Estimated by a model fitted to DFT

At the surrogate r²SCAN+rVV10 level, In(110) on an AgAlTe<sub>2</sub>(110) substrate (remark: this method failed a lab check: work of separation) shows a work of separation W<sub>sep</sub> of 0.53 J/m^2.
At the surrogate r²SCAN+rVV10 level, Mo<sub>2</sub>GaC(0001) on a Rh<sub>2</sub>P(100) substrate shows a work of separation W<sub>sep</sub> of 5.51 J/m^2.